Rough figures, taken from calculations and perturbed at random.

The short answer is that the approximate hybrid DFT (HSE06) energy relative to the main interface site (in place of Si, in the second atomic layer of Si) for substitutional C on Ge or Si sites at the Si0.75Ge0.25/Si(001) interface (1.69×10¹⁴ cm⁻²) (remark: the alloy is an ordered stand-in) is about 0.01 eV.
According to approximate DFT (r2SCAN), the energy relative to the main interface site (in place of As, in the interior of In0.5Ga0.5As) for substitutional P on the As site at the In0.5Al0.5As/In0.5Ga0.5As(001) interface (1.44×10¹⁴ cm⁻²) equals 0.02 eV.
Entry for S on O's site next to a vacancy of Ga in beta-Ga2O3 (C2/m) (remark: S_O–v_Ga(+5) may not be converged; S_O–v_Ga can rearrange into a lower defect): approximate hybrid DFT (HSE06) metastable transition level above valence band (+5/+4) = about 2.23 eV.
The approximate hybrid DFT (HSE06) number for the metastable transition level below conduction band (+1/0) of the Ge–Ge complex (Ge_La–Ge_La) in hexagonal lanthana is about 2.5 eV.
The work of separation that approximate r2SCAN+rVV10 assigns to Fd-3m LuIr2(111) on C2/m TaAs2(10-1) is 2.83 J/m².
